Machine-learned estimates follow: all values approximate what the named method would give, and none is a calculation or measurement. Some random noise has been added.

The surrogate HSE06 value of the binding energy for neutral pair from neutral constituents (energy released on pairing) for the (Hf_Ge + Zr_Si) complex in zinc-blende Si0.5Ge0.5 (F-43m, No. 216, ordered arrangement of the alloy atoms) is about 2.1 eV.
Property: E_bind (positive = bound) for neutral pair from neutral constituents; system: the complex formed by Y incorporated on the Ge sublattice and a vanadium interstitial in zinc-blende Si0.5Ge0.5 (chemically ordered alloy); surrogate HSE06 value: 1.9 eV.
Evaluating the E_bind for neutral defects (positive means attraction) for the (Mg_Si–Sn_Ge) defect complex in zinc-blende Si0.5Ge0.5 (ordered alloy) with surrogate HSE06 gives 0.1 eV.
Surrogate HSE06 predicts the binding energy (isolated defects minus complex) for neutral pair from neutral constituents for the Sc-Ru pair (Sc_i–Ru_Si) in diamond cubic Si to be 2.11 eV.
The table lists the surrogate HSE06 Eb (neutral defects, positive means attraction) for a vacancy of Ge next to Be on Ge's site in zinc-blende SiGe (F-43m, an ordered alloy) as 0.4 eV.
Our surrogate HSE06 estimate of the total vacancy-dopant binding energy for a vacant site bordered by one Mg and three Ga in substitutional positions in diamond-cubic germanium (remark: all defects neutral) is about 3.46 eV.
With exchange and correlation described by surrogate HSE06, the binding energy of the complex for neutral pair from neutral constituents (positive if bound) for the (Ag_i–Li_i) defect complex in Si (silicon) is 0.8 eV.
Modelling Co on Ge's site next to interstitial N in zinc-blende SiGe (F-43m, an ordered alloy) with surrogate HSE06, one finds that the binding energy (positive if they attract) (between neutral defects) is about 1.58 eV.
For a Cu–Au defect pair (Cu(Ge)–Auᵢ) in germanium, we find the surrogate HSE06 binding energy (positive if they attract) (between neutral defects) to be 1.81 eV.
Surrogate HSE06 trapping energy (energy released when the neutral cluster binds one more neutral interstitial) for an extra Mn atom between lattice sites added to the AlV cluster in α-germanium: about 2.94 eV.
For the (Pt_{Si}–O_{i}) defect complex in zinc-blende Si0.5Ge0.5 (ordered alloy phase), the binding energy (positive if they attract) (between neutral defects) expected from surrogate HSE06 is 0.1 eV.
Using surrogate HSE06, we find that the E_b (neutral defects, energy released on pairing) for the Pd_Si-La_Si complex in zinc blende Si0.5Ge0.5 (F-43m, no. 216, ordered mixed crystal) is about 1.4 eV.
System: the Bi_Ge-Hf_i associate in diamond-cubic Ge; functional: surrogate HSE06; binding energy Eb (positive means attraction) for neutral pair from neutral constituents: 0.2 eV.
This section concerns a W(i)-Zn(Ge) pair in zinc-blende Si0.5Ge0.5 (F-43m, chemically ordered alloy), whose pair binding energy (positive if bound) for neutral pair from neutral constituents in surrogate HSE06 is 1.43 eV.
Modelling the zinc–hydrogen complex (Zn_i–H_i) in Ge with surrogate HSE06, one finds that the binding energy (positive means attraction) for neutral defects is 1.4 eV.
The surrogate HSE06 trapping energy (energy released when the neutral cluster binds one more neutral interstitial) for a single Zr interstitial trapped by a vacant site bordered by three As in substitutional positions in Si-I is 2.1 eV.
We consider Be on Ge's site next to interstitial Al in zinc-blende SiGe (F-43m, an ordered alloy), for which the surrogate HSE06 binding energy for neutral pair from neutral constituents (isolated defects minus complex) is 2.5 eV.
Evaluating the total association energy (energy released when the vacancy and all dopants come together, all species neutral) for a vacant site bordered by one Zn and two N in substitutional positions in Ge with surrogate HSE06 gives 4.2 eV.
